monolayer PtSe2 on Al(111) | ML-r²SCAN+rVV10 | unrelaxed interfacial cleavage energy: 0.68 J m⁻²